Machine-learning estimates, not calculations

crystal  symmetry  system  functional  remark  result
monoclinic HfO2  -  H_i defect immediately neighbouring the Na_Hf substitutional defect  estimated HSE06  shallow levels aren't counted  energy of the -2/-4 transition below the conduction band bottom 0.81 eV
diamond cubic Si  Fd-3m  vanadium interstitial adjacent to substitutional carbon  estimated HSE06  -  binding energy of the complex (C_Si^0 + vanadium_i^0 → (C_Si-vanadium_i)^0, isolated defects minus complex) 0.26 eV
α-Al2O3  -  Cd on Al's site next to Si on Al's site  ML-predicted HSE06  shallow levels aren't counted  transition level above valence band (+2/+1) 0.16 eV
3C-SiC  -  substitutional Sn on the C sublattice diffusing with a C vacancy [+1]  ML-predicted r2SCAN  -  rate-limiting migration barrier 7.15 eV
2H-AlN  -  Ga_Al-W_Al pair  ML-estimated HSE06  shallow levels aren't counted  transition level above valence band (0/-1) 4.87 eV